The (010) surface of Ga3AsTe3 (Cm) was studied in ML-r2SCAN, where its VBM depth below vacuum equals 5.08 eV. A (101) slab of Be2POF5 (No. 19) was studied in ML-r2SCAN+rVV10, where its VBM depth below vacuum equals 7.76 eV. The (010) surface of CaTi2ZnSnO8 (C2/m) was studied in ML-r2SCAN, where its VBM depth below vacuum equals 6.65 eV. Within ML-r2SCAN+U, a (111) slab of scandium vanadium oxide Sc3VO6 (No. 73) is found to have a VBM depth below vacuum of 4.23 eV. A (110) slab of Ga2GeTe (No. 122) was studied in ML-r2SCAN+rVV10, where its VBM depth below vacuum equals 4.84 eV. A (21-1) slab of erbium gallium nickel sulfide Er2Ga4Ni2S11 (No. 2) was studied in ML-r2SCAN+rVV10 (remark: 4f levels left out), where its VBM depth below vacuum equals 5.75 eV. Within ML-r2SCAN+rVV10, a (010) slab of GaMgAsTe (No. 29) is found to have a VBM depth below vacuum of 5.30 eV. Within ML-r2SCAN+U, a (010) slab of copper molybdate (CuMoO4) (No. 63) is found to have a VBM depth below vacuum of 8.34 eV.